Machine-learning estimates, not calculations

At the surrogate hybrid DFT (HSE06) level, substitutional Cd on the Al site next to substitutional Ta on the Al site in alpha-alumina (remark: shallow levels aren't counted) shows a (-/2-) thermodynamic transition level below the conduction band edge of 0.46 eV.
At the ML-estimated hybrid DFT (HSE06) level, Mo on Ga's site next to interstitial Na in β-Ga2O3 in C2/m (remark: shallow levels aren't counted) shows a (3+/2+) thermodynamic transition level below the conduction band edge of 2.48 eV.
According to ML-hybrid DFT (HSE06), substitutional O next to Be at an interstitial site in cubic diamond (carbon) (remark: shallow levels aren't counted) has a (0/-) thermodynamic transition level below the conduction band edge of 1.67 eV.
At the surrogate hybrid DFT (HSE06) level, substitutional Cu on the Ga site next to substitutional Sr on the Ga site in gallium arsenide (GaAs) (remark: shallow levels aren't counted) shows a (0/-) thermodynamic transition level below the conduction band edge of 1.09 eV.
At the surrogate hybrid DFT (HSE06) level, a vacancy of Sr next to interstitial Mn in tetragonal SrTiO3 in I4/mcm (remark: shallow levels aren't counted) shows a (-/2-) thermodynamic transition level below the conduction band edge of 0.38 eV.
According to surrogate hybrid DFT (HSE06), substitutional Sn on the C site next to F at an interstitial site in 3C-silicon carbide (remark: shallow levels aren't counted) has a (2+/+) thermodynamic transition level below the conduction band edge of 1.97 eV.
According to ML-estimated hybrid DFT (HSE06), substitutional Ca on the Zn site next to a S monovacancy in zinc-blende ZnS in F-43m (remark: shallow levels aren't counted) has a (-/2-) thermodynamic transition level below the conduction band edge of 0.18 eV.
According to estimated hybrid DFT (HSE06), Re on Ga's site next to S on N's site in wurtzite GaN in P63mc (remark: shallow levels aren't counted) has a (+/0) thermodynamic transition level below the conduction band edge of 0.87 eV.
According to ML-estimated hybrid DFT (HSE06), In on Zr's site next to Si on Zr's site in HfZrO4 in Pc (an ordered alloy) (remark: shallow levels aren't counted) has a (2+/+) thermodynamic transition level below the conduction band edge of 5.15 eV.
At the estimated hybrid DFT (HSE06) level, substitutional Cl on the F site next to substitutional Re on the Ca site in calcium fluoride (CaF$_2$) in Fm-3m (remark: shallow levels aren't counted) shows a (+/0) thermodynamic transition level below the conduction band edge of 2.9 eV.
According to surrogate hybrid DFT (HSE06), substitutional S on the O site next to Be at an interstitial site in hafnium silicate (HfSiO$_4$) in I4$_1$/amd (remark: shallow levels aren't counted) has a (4+/2+) thermodynamic transition level below the conduction band edge of 6.34 eV.
According to ML-predicted hybrid DFT (HSE06), substitutional C on the O site next to substitutional Ca on the In site in cubic indium oxide (remark: shallow levels aren't counted) has a (3+/+) thermodynamic transition level below the conduction band edge of 0.02 eV.
According to ML-hybrid DFT (HSE06), Cr at an interstitial site next to O at an interstitial site in zinc-blende Si$_{0.5}$Ge$_{0.5}$ in F-43m (an ordered alloy) (remark: shallow levels aren't counted) has a (2+/+) thermodynamic transition level below the conduction band edge of 0.96 eV.
According to ML-predicted hybrid DFT (HSE06), substitutional Fe on the Hf site next to substitutional Mg on the Hf site in monoclinic hafnium oxide (remark: shallow levels aren't counted) has a (3-/4-) thermodynamic transition level below the conduction band edge of 1.79 eV.
According to ML-hybrid DFT (HSE06), substitutional In on the Zr site next to substitutional Se on the O site in zircon (ZrSiO$_4$) (remark: shallow levels aren't counted) has a (4+/3+) thermodynamic transition level below the conduction band edge of 6.31 eV.
At the ML-estimated hybrid DFT (HSE06) level, substitutional Cu on the Si site next to substitutional Se on the O site in low quartz (silica) (remark: shallow levels aren't counted) shows a (+/0) thermodynamic transition level below the conduction band edge of 5.41 eV.